Calculated results with some random noise added

| Formula | Symmetry | System | Theory | Remark | Result |
|---|---|---|---|---|---|
| baddeleyite-type HfO₂ | - | vacancy-fluorine pair (V_Hf–F_O) | approximate HSE06 | the host may rearrange around F_O–v_Hf(+2); a lower state of F_O–v_Hf(+2) may be missing; v_Hf(+1) can rearrange into a lower defect; the host may rearrange around v_Hf(+1); a lower state of v_Hf(+1) may be missing | binding energy of the complex for (F_O-V_Hf)•• from F_O• + V_Hf• (positive = bound) -0.03 eV |
| ordered Hf₀.₅Zr₀.₅O₂ | Pc, No. 7 | yttrium-yttrium pair (Y_Zr–Y_Zr), alloy in an ordered configuration | approximate HSE06 | the host may rearrange around Y_Zr–Y_Zr(+1); the host may rearrange around Y_Zr(+1) | binding energy of the complex for (Y_Zr-Y_Zr)• from Y_Zr× + Y_Zr• (positive = bound) 0.69 eV |